Formula & Symmetry & Method & Cohesive energy with spin-orbit coupling [eV/atom] \\
\hline
Mg2Fe5Co4As2Pt2 & #58 & ML-r2SCAN & 4.27 \\
W4Ir5Zn & P4/mmm & ML-r2SCAN & 6.71 \\
NaTlI2 & #21 & ML-r2SCAN+rVV10 & 2.32 \\
Ca2HfZn6 & #71 & ML-r2SCAN & 2.32 \\
Ba6BiTe2I3 & #12 & ML-r2SCAN+rVV10 & 3.72 \\
KCoHBr4 & #2 & ML-r2SCAN+rVV10 & 2.77 \\
AuRh2Te4 & C2/m & ML-r2SCAN & 3.47 \\
Ta6Sn3C2O20 & #15 & ML-r2SCAN & 6.56 \\
Ca6Au3F & #36 & ML-r2SCAN & 3.58 \\
Sr2ZrTiTe2Se4 & #20 & ML-r2SCAN+rVV10 & 4.55 \\
Pt2Ag3Zn4 & #12 & ML-r2SCAN & 3.00 \\
Re2AgSbO7 & #15 & ML-r2SCAN & 5.07 \\
Nb4BiSe & #99 & ML-r2SCAN & 5.24 \\
BaZrP2Zn2 & #164 & ML-r2SCAN & 3.76 \\
Hf2Co2Cu3 & #12 & ML-r2SCAN & 4.87 \\
LaMg3As3 & P63/mmc & ML-r2SCAN+rVV10 & 3.75 \\
NaAgPbBr4 & #174 & ML-r2SCAN+rVV10 & 2.67 \\
Sr3Cu12Sb3As4 & F222 & ML-r2SCAN & 3.56 \\
Ba3Pd2In9 & Fm-3m & ML-r2SCAN & 3.03 \\
MoLiPt2 & #123 & ML-r2SCAN & 4.92 \\
Al7V13In10Fe & #156 & ML-r2SCAN & 3.75 \\
BiInTeS2 & #11 & ML-r2SCAN+rVV10 & 2.98 \\
Mg2NiIr3Ge4 & #115 & ML-r2SCAN & 4.58 \\
LaScTiZn12NiBi & #99 & ML-r2SCAN & 2.37 \\
Mg3GaRu3Pt2 & #107 & ML-r2SCAN & 4.46 \\
Y6Au5Sb & Immm & ML-r2SCAN & 4.68 \\
NaAlSe2 & #33 & ML-r2SCAN & 3.61 \\
BaSn3Te4 & Pmna & ML-r2SCAN+rVV10 & 3.28 \\
K3Te13Mo3Os3Au & #1 & ML-r2SCAN & 3.50 \\
Y2PtZn & #2 & ML-r2SCAN & 4.59 \\
Hf2As2C4O11 & #15 & ML-r2SCAN+rVV10 & 6.17 \\
BaLi24Mg3Bi3Sb2 & #8 & ML-r2SCAN & 2.04 \\